## Cr₁₅Ba₂S₃₂ (R3̄, #148)
ML-DFT (r2SCAN) results
remark: without LO-TO splitting
highest Γ-point phonon frequency: 409 cm^-1

## CrWVTi(111) slab (F4̄3m, #216)
ML-DFT (r2SCAN) results
vacuum work function: 3.71 eV

## zirconium nickel tin(031) slab (Pmmn, #59)
ML-DFT (r2SCAN) results
vacuum work function: 4.12 eV

## amorphous Al₂O₃-SrO-SiO₂ (32.5 mol% Al₂O₃ and 15.9 mol% SiO₂, balance SrO)
ML-hybrid DFT (HSE06) results
remark: a learned potential made the glass
estimated bandgap with tail states: 4.94 eV

## ThPI (R-3m)
ML-DFT (r2SCAN) results
estimated energy gap: 1.52 eV

## tin(100)–fluorite-structured lead fluoride (111) interface
ML-r²SCAN+rVV10 results
remark: this method failed a lab check
work of separation W_sep: 0.38 J m-2

## In₄AuLa₅ (P4/mmm, #123)
ML-DFT (r2SCAN) results
intraband plasma frequency: 3.05 eV

## CdY(111) slab (Cmcm, #63)
ML-DFT (r2SCAN) results
vacuum work function: 3.56 eV

## GaHfNa₂BO₆ (Iba2, #45)
ML-DD-r²SCANH results
estimated energy gap: 6.81 eV

## Sn₃Ir electrode on amorphous zirconia
ML-DFT (r2SCAN) results
remark: a learned potential made the glass
unrelaxed work of adhesion: 0.41 J m-2

## crystalline Cd₃PdC₄ electrode on amorphous zirconia
ML-DFT (r2SCAN) results
remark: a learned potential made the glass; this method failed a lab check
effective gate work function φ_m,eff: 4.01 eV

## amorphous Si₀.₅₃Al₀.₄₇OxNy (N/(N+O) = 0.27)
an ML model of a learned potential results
mass density (ρ): 2.73 g/cm^3

## Ba4HfZrW2Br12 (Fm-3m)
ML-hybrid DFT (HSE06) results
estimated energy gap: 1.33 eV

## CuMn5Te8 (F-43m)
ML-r²SCAN+rVV10 results
estimated energy gap: 0.00 eV

## NaMn3V4O12 (Im-3)
ML-r²SCAN+U results
estimated energy gap: 0.00 eV

## boron nitride (P6₃mc, #186), B vacancy
ML-hybrid DFT (HSE06) results
remark: further charges may be stable
donor level (1+/0) above E_v: 1.08 eV